Estimates, from a fitted model

# ML-estimated formation enthalpy per atom [eV/atom]; ML-estimated Debye temperature [K]; ML-estimated thermal conductivity κ [W/(m K)]
RbSn₇, -0.16, 165, 8.5
NbFe₂Ge, -0.29, 429, 15.4
PtZr₃, -0.68, 238, 8.4
Ba7Mo4O19, -2.8, 291, 1.72
Fm3̄m Sr₂EuSbO₆, -2.9, 402, 3.26
YAlS₃, -1.9, 335, 1.64
TiPd₂, -0.58, 298, 24.7
HfIr2Se5, -0.76, 216, 2.87